# Values estimated by a neural network (not first-principles results)

formula, theory, interfacial energy per unit area (γ_int) [J/m2]
Bi on ZnSe(110), ML-r²SCAN, 0.6
ZnO(000-1)/Ag3In interface, ML-r²SCAN, 0.8
"Si(111)/La3In interface, with segregated S", ML-r²SCAN, -1.6
BAs(001)/PdTe2 interface, ML-r²SCAN, 0.6